Machine-learning estimates, not calculations

formula	symmetry	case	theory	result
SiC	-	La_C with a neighbouring V_C, q = +1, 4H	ML-HSE06	rate-limiting migration barrier 5.93 eV
SnO2	P42/mnm	C(i) carrying total charge -2, rutile	ML-predicted HSE06	rate-limiting migration barrier 1.66 eV
ZrO2	P42/nmc	In_i(+1), tetragonal	ML-estimated HSE06	migration enthalpy 1.37 eV
zinc-blende GaAs	-	interstitial Sc atom in charge state +1	ML-estimated r2SCAN	kinetic barrier to long-range diffusion 1.44 eV
GeO2	-	P interstitial with charge +3, α-quartz	ML-predicted HSE06	kinetic barrier to long-range diffusion 1.57 eV
CdTe	F-43m	Sn interstitial carrying total charge +2, zinc-blende	ML-r2SCAN	migration energy 0.85 eV
Si	Fd-3m	Sb migration by the interstitial mechanism, diamond-cubic, charge 0	ML-HSE06	migration barrier 0.74 eV
HfO2	Pca21	interstitial Fe atom with charge +2, polar orthorhombic	ML-estimated r2SCAN	hopping barrier for long-range diffusion 2.73 eV
zircon, ZrSiO4	-	Pd on interstitial sites in charge state +1	ML-estimated r2SCAN	long-range migration barrier 0.46 eV
GaP	-	Ta on interstitial sites [+2], zinc-blende	ML-r2SCAN	migration barrier 1.83 eV
rhombohedral YOF	-	Pd atom at an interstitial site in charge state 0	ML-r2SCAN	migration barrier 1.3 eV
ZnSe	F-43m	Pd on interstitial sites, q = +2, zinc-blende	ML-predicted r2SCAN	migration barrier 0.64 eV